Rough figures, taken from calculations and perturbed at random

When substitutional Mg on the B site and N on the B sublattice side by side in bulk hexagonal BN is calculated with approximate HSE06, the reaction energy gain for Mg_B(+1) + N_B(+1) → Mg_B–N_B(+2) is 1.4 eV. When an Au atom occupying a Si site next to an extra, interstitial H atom in silicon is calculated with approximate HSE06, the pair binding energy at total charge -1 is 1.48 eV. We ran approximate HSE06 on As substituting for Si next to Sn at a site normally held by Si in alpha-quartz SiO2 (P3221) (remark: the host may rearrange around As_Si–Sn_Si(-1)) and found that its binding energy (positive if they attract) (As_Si(-1) + Sn_Si(0) → As_Si–Sn_Si(-1)) is 0.88 eV. When the nearest-neighbour configuration of N substituting for O and a vacant O site in ferroelectric orthorhombic HfO2 is calculated with approximate HSE06 (remark: a level of N_O–v_O may be missing), the fixed-charge binding energy for N_O(-1) + v_O(+2) → N_O–v_O(+1) is 0.62 eV.